Estimates, from a fitted model

Columns: ML-estimated Debye temperature [kelvin]; ML-estimated highest Raman-active frequency [THz]; ML-estimated elastic modulus [GPa]
Ba2CoTe0.3W0.7O6: 360 24 150
GaSn4: 180 4.4 48
MnS2TaVZr2: 380 12 210
Ru2Yb: 230 7.9 130
YNi2Ga1.84Sn0.16: 310 7.7 120
B3Pr2Y2: 270 17 80
Mg5Sn3: 310 6.7 63
CCeSi2W2: 360 19 260
AlOs2: 400 10 350
GeTa: 320 8.6 230
BiCoSc: 270 7.3 120
cubic Hf4Rh2S (space group Fd-3m): 190 10 140
CBr: 170 40 16
As6Ir4Pt7: 250 7.8 190
CaGdTlTe3: 160 5.3 47